Estimates for ideal, clean interfaces

Crystal	Theory	Work of separation per unit area [J/m2]
R3m MoS2(0001) on R-3m KLaTe2(11-20)	ML-r²SCAN+rVV10	0.3